ZrO₂(100) surface in P4/nnc, tetragonal; ML-r2SCAN+rVV10; ionisation energy 6.76 eV